A machine-learned model estimated all of the following values to approximate the stated functional; they are not calculations or measurements. Some random noise has been added.

The table lists the ML-estimated r²SCAN+rVV10 work of separation after relaxation for the Mo(110)-on-ZrO2(101) (tetragonal zirconia structure) interface carrying 10.3 chlorine atoms per square nanometre (remark: this method failed a lab check: a work of adhesion's change between two substrates) as about 0.48 J m-2.
Here the work of adhesion (energy per area to part the interface into relaxed surfaces, leaving the impurity where the energy is lower) for an overlayer of Bi(0001) on NiGe(011) (MnP type) with oxygen impurities at 8.4e14 cm⁻² at the buried interface (remark: this method has passed no lab check, and failed one on pairs that react) is given by ML-estimated r²SCAN+rVV10 as 1.11 J m-2.
With ML-estimated r2SCAN meta-GGA, the interfacial work of separation for an interface holding a sheet density of 6.1e14 nitrogen atoms per cm² between Al(111) and MoSi2(001) (molybdenum disilicide type) (remark: not checked against measurements) is 1.49 J m-2.
In this work, the relaxed separation work for an overlayer of Mg(0001) on Mo2C(111) (ζ-Fe2N type) with aluminum at a dose of 5.1e14 cm^-2 at the buried interface (remark: not checked against measurements) at the ML-estimated r2SCAN meta-GGA level is about 2.1 J m-2.
For the relaxed interfacial work of separation of TiN(001)/Al-terminated Ti2AlC(0001) (211 MAX type) with carbon impurities at 9.3e14 cm⁻² between film and substrate (remark: this method has passed no lab check, and failed one on pairs that react), ML-estimated r²SCAN+rVV10 yields 0.4 J m-2.
The predicted work of separation (relaxed separated slabs minus the joined interface, per unit area, with the impurity on its preferred side) for an overlayer of Fe(110) on BaO-terminated BaTiO3(001) (cubic perovskite type) with 12.6 phosphorus atoms per square nanometre at the buried interface (remark: this method failed a lab check: a work of adhesion's change between two substrates), using ML-estimated r²SCAN+rVV10, is 0.96 J m-2.
Method: ML-estimated r²SCAN+rVV10; property: interfacial work of separation (both surfaces relaxed, impurity retained by the one that binds it more strongly); structure: an overlayer of In(101) on BaF2(111) (fluorite type) with 4.6 atoms of fluorine per square nanometre at the buried interface (remark: this method failed a lab check: a work of adhesion's change between two substrates); value: 0.5 J m-2.
ML-estimated r2SCAN meta-GGA predicts the relaxed film-substrate work of separation for Au(111) deposited over chlorine at an areal density of 5.6 nm^-2 on Ni2Si(210) (Co2Si type) (remark: not checked against measurements) to be 0.18 J m-2.
Turning to the Cu(111)/B-terminated TaB2(0001) (aluminium diboride type) junction incorporating 6.7 boron atoms per square nanometre (remark: not checked against measurements), the ML-estimated r2SCAN meta-GGA relaxed work of separation (cost per unit area of detaching the film, with the impurity on the more favourable face) amounts to about 2.05 J m-2.
Using ML-estimated r²SCAN+rVV10, we find that the relaxed film-substrate work of separation for Rh(001) on MgGa2O4(001) (spinel type) with chlorine at an areal density of 2.9 nm^-2 where the two meet (remark: this method failed a lab check: a work of adhesion's change between two substrates) is 0.46 J m-2.
Using ML-estimated r2SCAN meta-GGA, we find that the interfacial work of separation (both surfaces relaxed, impurity retained by the one that binds it more strongly) for the Al(111)-on-AlF3(01-12) (rhombohedral trifluoride type) interface carrying 4.2 atoms/nm² of sulfur (remark: not checked against measurements) is 0.36 J m-2.
Based on ML-estimated r²SCAN+rVV10, the relaxed separation energy per unit area for an overlayer of TiN(001) on TiO2(100) (rutile structure) with manganese at an areal density of 9.9 nm^-2 at the buried interface (remark: this method failed a lab check: a work of adhesion's change between two substrates) is estimated at 1.8 J m-2.
If ML-estimated r2SCAN meta-GGA is used for CaZrO3(001) (orthorhombic perovskite type) coated with W(110), with chlorine at an areal density of 8.7 nm^-2 at the boundary (remark: not checked against measurements), the resulting relaxed adhesion energy (work per area to split the interface, minimized over which surface keeps the impurity) is 0.2 J m-2.
The ML-estimated r2SCAN meta-GGA value of the impurity-modified work of separation for Pd(111) on Mo2C(101) (ζ-Fe2N type) with 14.2 atoms of magnesium per square nanometre where the two meet (remark: not checked against measurements) is about 3.0 J m-2.
Question: For the Pd(111)-on-IrO2(110) (rutile type) interface carrying an amount of fluorine equivalent to 0.83 ML (remark: not checked against measurements), what is the relaxed work of separation (impurity left on the energetically preferred surface) in ML-estimated r2SCAN meta-GGA? Answer: 1.41 J m-2.
The relaxed film-substrate work of separation for Sb(0001) bonded to Ti-terminated Ti2SnC(0001) (211 MAX type) with 8.7e14 oxygen atoms per square centimetre in between (remark: not checked against measurements), according to ML-estimated r2SCAN meta-GGA, is 0.26 J m-2.
Question: For the Pt(111)/HfO2(101) (tetragonal zirconia structure) interface after the addition of zirconium at a coverage of 0.86 ML (remark: this method failed a lab check: a work of adhesion's change between two substrates), what is the relaxed work of separation (impurity left on the energetically preferred surface) in ML-estimated r²SCAN+rVV10? Answer: 0.84 J m-2.
